Machine-learning estimates, not calculations

ML-estimated r²SCAN+rVV10 predicts that the P4/mmm FePt(001)/Fd3̄m MgIn₂S₄(100) interface (remark: this method failed a lab check: work of separation) has a work of separation of 2.1 J/m². ML-estimated r²SCAN+rVV10 gives the Mo(110)–MoN(101̄0) interface (remark: this method has passed no lab check, and failed one on pairs that react) a work of separation of 4 J/m². ML-estimated r²SCAN+rVV10 predicts that Cmcm BaPd(010) on P63/m PrBr3(11-20) (remark: this method failed a lab check: work of separation) has a work of separation of 0.5 J/m². ML-estimated r²SCAN+rVV10 predicts that Cmc21 Cs2S3(010) on P-43m Cu3TaS4(100) has a work of separation of 0.9 J/m². ML-estimated r²SCAN+rVV10 predicts that the P2₁/m HfTe₃(001)/P6₃/mmc Zn(0001) interface has a work of separation of 0.6 J/m². ML-estimated r²SCAN+rVV10 predicts that Fm-3m ZrC(100) on Cmcm ZrSi2(001) has a work of separation of 2.3 J/m². ML-estimated r²SCAN+rVV10 predicts that Mo(110) on SrSnO3(001) (orthorhombic perovskite structure) (remark: this method failed a lab check: a work of adhesion's change between two substrates) has a work of separation of 3.4 J/m². ML-estimated r²SCAN+rVV10 gives the P2₁3 CoSi(110)/I4̄3m Pd₁₆S₇(110) interface a work of separation of 3.4 J/m². ML-estimated r²SCAN+rVV10 gives the P6/mmm BaAg₅(0001)/Fm3̄m SrCl₂(111) interface (remark: this method failed a lab check: work of separation) a work of separation of 0.3 J/m². ML-estimated r²SCAN+rVV10 gives the P4̄m2 InGaAs₂(100) [zincblende (110)]/Fddd Sc₂Te₃(001) interface a work of separation of 1 J/m². ML-estimated r²SCAN+rVV10 predicts that I4/mcm W5Si3(100) on Fm-3m NaF(100) (remark: this method failed a lab check: work of separation) has a work of separation of 0.6 J/m². ML-estimated r²SCAN+rVV10 gives the Pbcn W₂C(010)/Pm3̄m ErMg(110) interface a work of separation of 3.9 J/m². ML-estimated r²SCAN+rVV10 gives the I4/mcm TiSb₂(101)/Pm3̄m NdZn(100) interface a work of separation of 2.3 J/m². ML-estimated r²SCAN+rVV10 predicts that the C2/m TiO(001)/I4₁md NbAs(001) interface has a work of separation of 2.9 J/m². ML-estimated r²SCAN+rVV10 gives the P6₄22 TaSi₂(0001)/P4/mmm CuAu(110) interface a work of separation of 3.1 J/m². ML-estimated r²SCAN+rVV10 gives the Ccce AuSn₄(001)/Pm3̄m ZrRu(110) interface a work of separation of 2.6 J/m². ML-estimated r²SCAN+rVV10 predicts that the I4/mmm SrGa₄(101)/P6̄m2 NbN(101̄2) interface has a work of separation of 3.2 J/m². ML-estimated r²SCAN+rVV10 gives P213 FeSi(110) on P42/mnm CoF2(101) a work of separation of 1 J/m². ML-estimated r²SCAN+rVV10 predicts that the Fm3̄m SrS(100)/P4₂/mnm GeO₂(100) interface has a work of separation of 0.7 J/m². ML-estimated r²SCAN+rVV10 predicts that the P6/mmm NbAu₂(101̄0)/I4/mcm CoSn₂(100) interface has a work of separation of 3.2 J/m². ML-estimated r²SCAN+rVV10 predicts that the P2₁2₁2₁ Ag₂SiO₃(001)/P3̄m1 SnS₂(0001) interface has a work of separation of 0.4 J/m². ML-estimated r²SCAN+rVV10 predicts that the I4/mcm Hf₂Ge(101)/P6₃/mmc Er(101̄0) interface has a work of separation of 2.8 J/m². ML-estimated r²SCAN+rVV10 gives the Fm3̄m TiN(100)/P6₃/mmc V₂AlC(0001) interface a work of separation of 3.2 J/m². ML-estimated r²SCAN+rVV10 gives the P6₃/mmc Ru(101̄0)/Fd3̄m LuIr₂(111) interface a work of separation of 4.7 J/m². ML-estimated r²SCAN+rVV10 predicts that the Cmcm ZrGe₂(010)/R3̄m Sr₂NBr(101̄1) interface (remark: this method failed a lab check: work of separation) has a work of separation of 0.8 J/m². ML-estimated r²SCAN+rVV10 predicts that the Fm3̄m Fe₃Si(100)/Pm3̄m CsCl(100) interface (remark: this method failed a lab check: work of separation) has a work of separation of 0.7 J/m². ML-estimated r²SCAN+rVV10 gives the I4/mmm MoSi₂(001)/P4₂/m PdS(110) interface (remark: this method failed a lab check: work of separation) a work of separation of 1.8 J/m². ML-estimated r²SCAN+rVV10 predicts that the P6₃/mmc Mg(0001)/R3̄m Bi₂Se₃(0001) interface (remark: this method failed a lab check: work of separation) has a work of separation of 0.6 J/m². ML-estimated r²SCAN+rVV10 predicts that the Pmmn CuTe(001)/Fm3̄m MnO(100) interface (remark: this method failed a lab check: work of separation) has a work of separation of 0.6 J/m². ML-estimated r²SCAN+rVV10 gives the Y(0001)–LiAlO₂(100) interface (remark: this method failed a lab check: a work of adhesion's change between two substrates) a work of separation of 0.7 J/m². ML-estimated r²SCAN+rVV10 gives the P3̄1m Ta₂N(101̄0)/I4/mcm Mo₅Ge₃(101) interface a work of separation of 4.5 J/m². ML-estimated r²SCAN+rVV10 gives Fm-3m RbF(100) on I-4 ZnAl2Se4(100) a work of separation of 0.2 J/m².